Estimates for ideal, clean interfaces

When Pnma SrCO3(101) grown on Fm-3m Rb2TeCl6(100) is calculated with surrogate r²SCAN+rVV10, the work of separation (WoS) is 0.3 J/m².
When Pnma Cr3C2(001) on Pnma CaZrO3(100) is calculated with surrogate r²SCAN+rVV10 (remark: this method failed a lab check: work of separation), the work of separation (WoS) is 2.3 J/m².
When P4/nmm HfSiS(001) grown on Fm-3m CdF2(110) is calculated with surrogate r²SCAN+rVV10 (remark: this method failed a lab check: work of separation), the work of separation (WoS) is 0.8 J/m².
When Fm-3m LiF(100) grown on Fm-3m PbSe(110) is calculated with surrogate r²SCAN+rVV10, the work of separation (WoS) is 0.3 J/m².
When Ce(111) on Y2Si2O7(110) (thortveitite structure) is calculated with surrogate r²SCAN+rVV10 (remark: this method failed a lab check: a work of adhesion's change between two substrates), the interfacial cleavage energy is 1.3 J/m².
When Fm-3m Pd(110) grown on P63/mmc La(0001) is calculated with surrogate r²SCAN+rVV10, the work of separation (WoS) is 4.4 J/m².
When Im-3m Mo(100) grown on R-3m KNdTe2(10-11) is calculated with surrogate r²SCAN+rVV10 (remark: this method failed a lab check: work of separation), the work of separation (WoS) is 1.2 J/m².
When P21/m PbTi3O7(100) on Fm-3m NdN(100) is calculated with surrogate r²SCAN+rVV10, the work of separation (WoS) is 1.2 J/m².